Estimates from a network trained on simulations:

| Formula | Symmetry | Method | Bulk modulus of elasticity [GPa] |
|---|---|---|---|
| Y4BeGe4B5 | P3 | ML-r2SCAN | 112 |
| Sc2NiCa2 | C2/m | ML-r2SCAN | 33 |
| YRuZn5 | C2/m | ML-r2SCAN | 99 |
| C13H12Cl2N4OCa | P-1 | ML-r2SCAN+rVV10 | 13 |
| Sc2MnAuC | P-43m | ML-r2SCAN | 121 |
| Sc6Pd7Al16 | R3m | ML-r2SCAN | 117 |
| Yb9Ga4 | I4/m | ML-r2SCAN | 37 |
| Mg3Hg4Te3 | P-43n | ML-r2SCAN+rVV10 | 40 |
| PdYAuSe3 | P21/m | ML-r2SCAN | 41 |
| USb2 | P4/nmm | ML-r2SCAN | 64 |
| SCoNiIn | F-43m | ML-r2SCAN | 122 |
| HgGaTe | P3m1 | ML-r2SCAN+rVV10 | 28 |
| Hf2TaSi3Os2 | I4/mmm | ML-r2SCAN | 215 |
| Ba2MnInS5 | Cmc21 | ML-r2SCAN+rVV10 | 42 |
| Zr3O4 | P-4m2 | ML-r2SCAN+U | 214 |
| AgZn4Al3 | C2/m | ML-r2SCAN | 87 |
| Ba2Sr3CaSe2O12 | P4mm | ML-r2SCAN | 107 |
| Ta3SiAu2 | P63cm | ML-r2SCAN | 204 |
| TiAuZn2 | Cmcm | ML-r2SCAN | 127 |
| Zr8IN3O8 | P-3m1 | ML-r2SCAN | 99 |
| Hf4GaAlN2 | P-6m2 | ML-r2SCAN | 167 |
| Hf5NbGe4 | Pna21 | ML-r2SCAN | 148 |
| C4H8MgN2O6 | C2/c | ML-r2SCAN+U+rVV10 | 22 |
| CaMnZnP2 | P21/c | ML-r2SCAN | 65 |